Estimates, from a fitted model

For each compound: ML-estimated bulk modulus [GPa]; ML-estimated volume per atom [Å^3]; ML-estimated enthalpy of formation [eV per atom]
InSeCl: 23.7 27.4 -0.96
AlNi2Mo3: 230 13.80 -0.18
FeBaSi: 31.8 25.4 -0.36
Ca$_{0.98}$Sr$_{0.02}$CO$_{3}$: 70 11.86 -2.53
Pt$_{4}$Sr$_{3}$: 86 23.2 -0.80
Ti$_{0.0381}$Nb$_{0.7239}$B$_{2}$: 256 9.09 -0.67
Eu$_{2}$Yb$_{2}$O$_{7}$: 160 13.50 -3.44
Sn$_{2}$Eu: 44.8 28.3 -0.66
Ca$_{2}$K$_{3}$H$_{7}$: 23.0 18.38 -0.43
SnB$_{2}$: 126 12.39 0.10
Zr$_{0.5}$Ti$_{0.5}$C$_{0.99}$: 227 11.84 -1.00
HfAu2 (space group Fd-3m): 169 17.97 -0.59
Hg3C2SeN4O10: 27.1 14.43 -0.44
NdNi0.648Zr0.072Bi2.14: 71 26.3 -0.67
Hg$_{2}$AsHO$_{4}$: 43.6 14.42 -0.92
Ba$_{3}$As$_{0.7}$Sc$_{1.3}$O$_{2.76}$: 59 23.2 -2.56
BaC$_{0.05}$Si$_{0.95}$N$_{2}$: 105 15.17 -1.38
DyS$_{2}$: 90 19.79 -1.96
Al$_{4}$Te$_{6}$PdSe: 29.0 29.6 -0.62
CaTe$_{2}$: 38.6 31.8 -1.22
DyN4C4O7: 24.0 15.66 -0.95
Ce2Mo3: 99 21.2 -0.02
Sr2CeTaS6: 64 24.0 -1.99
KSi$_{2}$GaO$_{6}$: 75 12.82 -2.84
SrCl$_{2}$O$_{6}$: 28.5 15.37 -0.87
TeCl$_{2}$: 14.9 29.7 -0.51
ZnGeO3: 195 10.09 -1.94
SnCr$_{2}$Ge$_{4}$: 92 16.40 -0.03
H2IrO3: 114 8.63 -0.87
Ta$_{2.91}$In$_{0.539}$Nb$_{0.09}$Te$_{4}$: 61 25.7 -0.41
HgCrO$_{8}$S$_{2}$: 42.7 13.05 -1.55
Hf2Zr3Ga2: 108 20.5 -0.46